# Predictions of a model fitted to DFT for possibly hypothetical materials

Pb2OIF (Cmme, no. 67) | ML-r²SCAN | B_0 30.2 GPa
Ti2Zn5GaCu17Ru (R3, no. 146) | ML-r²SCAN | predicted energy band gap 0.00 eV